At the ML-r2SCAN level, C18H34N4O6 (P-1) shows an electronic permittivity by r2SCAN of 2.48.